According to ML-r²SCAN, the Co-Ga compound Co11Ga (P-3m1) has a plasma frequency of 5.93 eV.
According to ML-r2SCAN, from the Fermi surface, the Be-Cu-Ag-Au compound BeCuAg3Au3 (P-3m1) has a mean plasma frequency of 7.26 eV.
At the ML-r²SCAN level, the rubidium manganese sulfide Rb3Mn4S8 (Cm) shows a plasma frequency of 0.83 eV.
At the ML-r²SCAN level, Sr3Mg15Ti6Ga14W2 (P4/mmm) shows a plasma frequency of 2.46 eV.
At the ML-r2SCAN, from the Fermi surface level, the Nd-Zr-Mn-Zn compound Nd3Zr6Mn36Zn2 (R3m) shows a mean plasma frequency of 1.10 eV.
At the ML-r²SCAN level, the Mg-Pd-Pt compound MgPd4Pt2 (Cmmm) shows a plasma frequency of 5.11 eV.
At the ML-r²SCAN level, the lanthanum silver aluminum germanide La2AgAl6Ge4 (R-3m) shows a plasma frequency of 3.62 eV.
According to ML-r²SCAN, Sc3AlZnSn (I4cm) has a plasma frequency of 2.75 eV.